Learned estimates of DFT results for possibly hypothetical materials (not simulated directly)

* MgV5O10 (P1, No. 1): ML-r²SCAN+U CBM effective mass 5.5 m0
* Ca4ZrN4 (C2/m, No. 12): ML-r2SCAN CBM effective mass 0.45 m0